Estimates for ideal, clean interfaces

We ran surrogate r2SCAN+rVV10 on orthorhombic CsPbBr$_{3}$(010)/LaSeF(10-10) and found that its work of separation is 0.5 J/m².
We ran surrogate r2SCAN+rVV10 on Pt$_{2}$Si$_{3}$(0001)/LaMg(111) and found that its work of separation is 2.7 J/m².
We ran surrogate r2SCAN+rVV10 on Pnma NiSi(011) on I4/mcm Co2B(101) and found that its work of separation is 4.7 J/m².
When Fm-3m ScAs(100) on Pnma MoO3(100) is calculated with surrogate r2SCAN+rVV10 (remark: this method failed a lab check: work of separation), the work of separation is 1.3 J/m².
We ran surrogate r2SCAN+rVV10 on P63/mmc Zr(10-10) on Fm-3m GdSb(100) and found that its work of separation is 2.6 J/m².
When Im-3m Nb(110) on Im-3m Li(111) is calculated with surrogate r2SCAN+rVV10, the work of separation is 1.8 J/m².
We ran surrogate r2SCAN+rVV10 on NbP(001)/KBr(100) (remark: this method failed a lab check: work of separation) and found that its work of separation is 0.6 J/m².
When Sn(110)/MgAl$_{2}$C$_{2}$(0001) is calculated with surrogate r2SCAN+rVV10 (remark: this method failed a lab check: work of separation), the work of separation is 0.9 J/m².
We ran surrogate r2SCAN+rVV10 on Pb(100)/K(100) and found that its work of separation is 0.7 J/m².
When LiI(111)/AlSb(111)A is calculated with surrogate r2SCAN+rVV10, the work of separation is 0.5 J/m².
When C2/m CuAl(001) on P4/nmm SrHCl(001) is calculated with surrogate r2SCAN+rVV10 (remark: this method failed a lab check: work of separation), the work of separation is 0.5 J/m².
We ran surrogate r2SCAN+rVV10 on Sr$_{2}$GeSe$_{4}$(010)/Ba$_{2}$ZnSb$_{2}$(010) and found that its work of separation is 0.6 J/m².
When SrSn$_{2}$As$_{2}$(0001)/HfGe$_{2}$(010) is calculated with surrogate r2SCAN+rVV10, the work of separation is 1.1 J/m².
When V$_{3}$Sb(111)/tetragonal HfO$_{2}$(101) is calculated with surrogate r2SCAN+rVV10 (remark: this method failed a lab check: work of separation), the work of separation is 2.1 J/m².
When Zr$_{5}$Al$_{3}$C(10-10)/YGa$_{2}$(10-11) is calculated with surrogate r2SCAN+rVV10, the work of separation is 2.4 J/m².
When YRh$_{2}$(111)/RbCaF$_{3}$(100) is calculated with surrogate r2SCAN+rVV10 (remark: this method failed a lab check: work of separation), the work of separation is 1.3 J/m².
We ran surrogate r2SCAN+rVV10 on KLuS$_{2}$(10-11)/CaMg$_{2}$N$_{2}$(0001) and found that its work of separation is 0.4 J/m².
When YZn(111)/Li(110) is calculated with surrogate r2SCAN+rVV10, the work of separation is 1.6 J/m².
We ran surrogate r2SCAN+rVV10 on Pmn21 Cu3PSe4(010) on Fm-3m NaI(110) and found that its work of separation is 0.4 J/m².
When P-62m CaAgP(10-10) on P63mc CdSe(10-10) is calculated with surrogate r2SCAN+rVV10, the work of separation is 1.4 J/m².
When C2/m AlNbO4(001) on I4/mmm La2O2Te(101) is calculated with surrogate r2SCAN+rVV10, the work of separation is 0.6 J/m².
When C2/m CuAl(11-2) on F-43m TiPtSn(110) is calculated with surrogate r2SCAN+rVV10 (remark: this method failed a lab check: work of separation), the work of separation is 2.8 J/m².
We ran surrogate r2SCAN+rVV10 on NbAs(101)/Y$_{6}$WO$_{12}$(11-20) (remark: this method failed a lab check: work of separation) and found that its work of separation is 1.3 J/m².
When perovskite CaSnO$_{3}$(100)/YF$_{3}$(010) is calculated with surrogate r2SCAN+rVV10, the work of separation is 1.4 J/m².
We ran surrogate r2SCAN+rVV10 on Ni$_{3}$B(001)/WC(10-11) and found that its work of separation is 4.7 J/m².
When AuSn(0001)/Y$_{2}$BiO$_{2}$(103) is calculated with surrogate r2SCAN+rVV10, the work of separation is 1.3 J/m².
When a Bi(0001)/LaGaO$_{3}$(100) stack is calculated with surrogate r2SCAN+rVV10 (remark: this method failed a lab check: a work of adhesion's change between two substrates), the work of separation is 0.5 J/m².
When R3m GeTe(11-20) on Immm RbO(001) is calculated with surrogate r2SCAN+rVV10, the work of separation is 0.3 J/m².
When GaP(111)A/cubic ZnS(111)B is calculated with surrogate r2SCAN+rVV10, the work of separation is 2 J/m².
When PdHg(101)/BaNbO$_{3}$(100) is calculated with surrogate r2SCAN+rVV10, the work of separation is 1.4 J/m².
We ran surrogate r2SCAN+rVV10 on Ta$_{3}$B$_{2}$(110)/Nb(110) and found that its work of separation is 5.6 J/m².
We ran surrogate r2SCAN+rVV10 on LiRhO$_{2}$(0001)/RuAs$_{2}$(001) and found that its work of separation is 1.2 J/m².